Estimated by a model fitted to DFT

compound	functional	remark	interfacial work of separation [J/m^2]
hexagonal Cr2AlC (10-10) covered by tetragonal SrGa4 (103)	ML-r2SCAN+rVV10	-	1.7
tetragonal RbAlF4 (111) covered by cubic TmTl (100)	ML-r2SCAN+rVV10	this method failed a lab check: work of separation	1.1
Fm-3m YSe(100) on Pnma ZrGe(001)	ML-r2SCAN+rVV10	-	1.6
tetragonal Nb5Se4 (110) covered by cubic NiAl (110)	ML-r2SCAN+rVV10	-	1.5
cubic Al (111) covered by cubic Ni3Ge (111)	ML-r2SCAN+rVV10	-	3.3
tetragonal Ba2HfS4 (001) covered by cubic MgAg (100)	ML-r2SCAN+rVV10	this method failed a lab check: work of separation	0.8
Fm-3m LaMg3(111) on I4/mmm Na2HgO2(110)	ML-r2SCAN+rVV10	this method failed a lab check: work of separation	2.6
Pm-3m PaIr3(100) on P4/mmm MnPt(001)	ML-r2SCAN+rVV10	-	6.3
hexagonal NbN (10-12) covered by cubic LaPd3 (111)	ML-r2SCAN+rVV10	-	3.1
orthorhombic WP2 (010) covered by hexagonal La (0001)	ML-r2SCAN+rVV10	-	2.9
cubic PtAs2 (110) covered by hexagonal TaB2 (10-12)	ML-r2SCAN+rVV10	this method failed a lab check: work of separation	2.7
monoclinic ZrTe3 (001) covered by cubic Fe (100)	ML-r2SCAN+rVV10	-	1.9
P42/nmc HfO2(001) on R-3m Sb2Te3(0001)	ML-r2SCAN+rVV10	-	0.4
hexagonal CoSn (10-10) covered by cubic CoAl (110)	ML-r2SCAN+rVV10	-	3.1
tetragonal Pd4Se (001) covered by cubic TiC (100)	ML-r2SCAN+rVV10	-	2.5
cubic ZnSe2 (100) covered by hexagonal MoC (10-10)	ML-r2SCAN+rVV10	this method failed a lab check: work of separation	1.4